Task: estimate the ML-r2SCAN meta-GGA result for Ba6Pt5In (space group Cmmm).
Answer: least unscreened plasma energy over polarisations 2.55 eV

Q: What does ML-r2SCAN meta-GGA give for Mg4Ir2SnSi (space group P-6m2)?
A: The least unscreened plasma energy over polarisations is 1.66 eV.